Values estimated by a neural network for possibly hypothetical materials.

ML-DFT-HSE06 run on Rb4Nb2OTe10 in Pca21 finished: predicted E_g^dir = 1.36 eV
ML-DFT-r2SCAN run on Pd7InGe2Mn2 in I4/mmm finished: longitudinal wave speed c_L = 4.55 km/s